Predictions of a model fitted to DFT for real and hypothetical materials (not first-principles results).

ML-r2SCAN with HSE06 band edges predicts that Mg_Cu in chalcopyrite-type CuPN2 (remark: further charges may be stable) has a (+/0) CTL above the VBM of 3.30 eV. ML-HSE06 gives W_Nb in LiNb3O8 [Cmcm] (remark: further charges may be stable) a (+/0) CTL above the VBM of 3.68 eV. ML-HSE06 predicts that Al_Zn in ZnSc2GeN4 [I-42m] (remark: further charges may be stable) has a (+/0) CTL above the VBM of 3.47 eV. ML-r2SCAN with HSE06 band edges predicts that F_O in AuAsO4 [C2/c] (remark: further charges may be stable) has a (+/0) CTL above the VBM of 1.86 eV.